Estimates, from a fitted model

For each compound: ML-estimated volume per atom [Å³]; ML-estimated total thermal conductivity [W m⁻¹ K⁻¹]
Bi$_{3}$Cl$_{3}$Na$_{2}$O$_{4}$ is 19.83 1.06
Ca$_{3}$O$_{16}$Rb$_{2}$Si$_{6}$ is 14.27 1.90
SrY2TlAgTe5 is 31.8 0.72
Ba$_{8}$Cd$_{3}$Mn$_{2}$N$_{12}$ is 19.36 1.66
Cu$_{2}$H$_{4}$C$_{4}$I$_{2}$N$_{2}$O is 15.51 1.57
Br$_{5}$CsPt$_{2}$ is 31.0 0.83
Br$_{5}$OTl$_{3}$ is 31.3 0.344
Ca$_{2}$ClEu$_{4}$O$_{10}$V is 14.74 2.64
B$_{2}$Fe$_{3}$Zr [P6/mmm, no. 191] is 10.70 19.8
osmium pentachloride is 25.8 1.79
Ba$_{2}$FeO$_{8}$Sb$_{2}$ is 15.09 2.24
K2Hf3SF12 [R-3m] is 15.06 1.60
CrH$_{2}$CF$_{3}$O$_{3}$ is 10.53 2.11
Br$_{4}$CoTl is 31.1 0.63
CoGa$_{3}$Ta$_{2}$ is 14.66 8.3
HI$_{4}$In is 37.9 0.70
Ag$_{2}$CsNO$_{3}$S is 18.64 0.51
C$_{6}$CdLi$_{4}$N$_{4}$Se$_{2}$ is 17.63 2.29
KAlW2O8 is 15.94 2.72
FNSr$_{3}$ is 24.7 7.6
Cl$_{3}$H$_{15}$Na$_{4}$O$_{26}$Se$_{2}$ is 11.12 0.96
TmSnCu$_{4}$ is 15.51 27.1
K$_{8}$O$_{24}$W$_{6}$Zr is 16.57 1.46
F$_{4}$H$_{4}$MnO is 9.71 1.74
Cl$_{11}$Cs$_{3}$MnSn$_{2}$ is 30.9 0.53
BiBr$_{7}$Te is 34.8 0.431
B$_{2}$H$_{12}$RbZr$_{3}$ is 10.90 12.0
IrPTi is 13.83 8.1
CaNa2P2S7 is 23.2 1.18
C$_{2}$N$_{3}$O$_{2}$Ta is 15.59 4.29
H8S2I2O5 is 14.12 1.20
Br$_{3}$Cl$_{4}$H$_{9}$O$_{4}$Re$_{3}$ is 16.62 1.52